Surrogate-model predictions

| Formula | Case | Functional | Migration barrier [eV] |
|---|---|---|---|
| SiC | Ca_C–V_C pair [+2], 4H | ML-r2SCAN | 4.84 |